These calculated values have been blurred a little, so none is exact.

For an In–Si defect pair (In_Hf–Si_Hf) in m-hafnium(IV) oxide (remark: some electrons of In_Hf–Si_Hf(-2) may be the host's own), we find the approximate r2SCAN Eb (In_Hf (q = -1) + Si_Hf (q = -1) ⇌ (In_Hf-Si_Hf) (q = -2), isolated defects minus complex) to be about 0.03 eV.
Within approximate HSE06, the E(impurity in Si0.5Ge0.5) − E(impurity in Si) for Bi in place of Ge or Si at the interface of Si0.5Ge0.5 on Si(110) (1.19×10¹⁴ per cm²) (remark: the alloy is an ordered stand-in) comes to -0.16 eV.
The approximate HSE06+SOC valence-band offset (Al0.1875Ga0.8125As0.375Sb0.625 minus GaSb) for the Al0.1875Ga0.8125As0.375Sb0.625/GaSb interface grown on GaSb(001) is about -0.14 eV.
For a system consisting of Ba on Hf's site next to interstitial Li in monoclinic HfO2 (P21/c) (remark: the host may rearrange around Ba_Hf(0)), the approximate HSE06 Eb (neutral pair from neutral constituents, isolated defects minus complex) is about 4.44 eV.
Note that the approximate r2SCAN migration barrier ΔEm in all three dimensions (upper limit) for migration of the Y_Ti–Vac_Ti pair in anatase titanium(IV) oxide (I41/amd, -5 charge state) (remark: The guest and the vacancy have formal charges of one sign, so they may repel, and be kept together only by the definition) is 2.2 eV.
For a C–vacancy defect pair (C_Si–Vac_Si) in beta-trisilicon tetranitride (P63/m) (remark: C_Si–v_Si(-4) may not be converged; some electrons of C_Si–v_Si(-6) may be the host's own; C_Si–v_Si(-6) may not be converged; C_Si–v_Si can rearrange into a lower defect), we find the approximate PBE0 E(4-/6-) - E_VBM to be 6.0 eV.
The approximate r2SCAN result for the GB segregation free energy of a solid solution of molybdenum in cobalt at a temperature of 400 K is about -0.28 eV.
The approximate r2SCAN result for the E(2+/+) - E_VBM of a S–Sn defect pair (S_Ge–Sn_Ge) in germanium is about -0.25 eV.
For a system consisting of P in place of N at the interface of AlN on GaN(0001) (2.85×10¹⁴ per cm²), the approximate r2SCAN energy to transfer the dopant from the GaN interior to the interface is -0.04 eV.
Estimated E_CBM - E(2-/4-) for B on Be's site next to Li on Be's site in wurtzite BeO (P63mc) (remark: some electrons of B_Be–Li_Be(-4) may be the host's own; B_Be–Li_Be(-4) may not be converged) (approximate HSE06): 0.61 eV.
With the approximate r2SCAN functional, the vacancy formation energy (VFE) for Sn migration by the vacancy mechanism in Ti (P63/mmc, hcp, on Ti's site, paired with a vacancy of Ti) works out to about 2.36 eV.
System: a H interstitial (H_i) in aluminium arsenide; functional: approximate HSE06; metastable E_CBM - E(+/0): 0.49 eV.
